# Neural-network predictions for known or invented materials (not calculations)

glassy Ge–Sb–Te (36 at.% Ge, 10 at.% Sb and 54 at.% Te) was studied in an ML model of a learned potential, where its ρ equals 5.6 g/cc.